# Approximate values from a learned model for possibly hypothetical materials (not simulated directly)

NiTi3Pd2 [P4mm] by ML-r²SCAN → E_f -0.46 eV per atom
ZrMn3In2Ga6Ni2Ag4 [R3m] by ML-r²SCAN → E_f -0.18 eV per atom
BaAu3Si [R3m] by ML-r²SCAN → E_f -0.54 eV per atom
Mg3Te2I2 [C2/c] by ML-r2SCAN+rVV10 → E_f -1.05 eV per atom
Sc5Ti5NbGa2Bi3 [I4/mmm] by ML-r²SCAN → E_f -0.48 eV per atom
Th4ZrC4N [C2/m] by ML-r²SCAN → E_f -0.76 eV per atom
Ti8PtCu3 [P4/mmm] by ML-r²SCAN → E_f -0.28 eV per atom
HfPd2Au4 [C2/m] by ML-r²SCAN → E_f -0.43 eV per atom
Nb6Co8Be15 [Fm-3m] by ML-r²SCAN → E_f -0.25 eV per atom
RbAcO2 [Cmce] by ML-r2SCAN+U → E_f -2.76 eV per atom
Nb4Ga5Ni6Ru6 [R3m] by ML-r²SCAN → E_f -0.39 eV per atom
La2YSi6N11 [P4bm] by ML-r²SCAN → E_f -1.51 eV per atom
Cd4TeSe3 [P63/mmc] by ML-HSEsol → E_f -0.63 eV per atom
CaMg3TcS7O3 [Pc] by ML-r²SCAN → E_f -1.60 eV per atom
KYO2 [R-3m] by ML-r2SCAN+rVV10 → E_f -3.08 eV per atom
Cu27Se20 [Pmmm] by ML-r2SCAN+rVV10 → E_f -0.16 eV per atom
Pb3Ru3O10 [I41/amd] by ML-r²SCAN → E_f -1.18 eV per atom
TlBeRhF6 [P-31c] by ML-r²SCAN → E_f -2.43 eV per atom
BaSrCu3NiO7 [Pn-3] by ML-r²SCAN → E_f -1.50 eV per atom
Mg5Rh4Ag [P4/mmm] by ML-r²SCAN → E_f -0.43 eV per atom
YEr2NiPt [Cmm2] by ML-r²SCAN → E_f -0.75 eV per atom
PdCuZn2 [Pmmn] by ML-r²SCAN → E_f -0.32 eV per atom
RaIr4S8 [C2/m] by ML-r2SCANh → E_f -0.88 eV per atom
LaCu3Si2 [C2/m] by ML-r²SCAN → E_f -0.43 eV per atom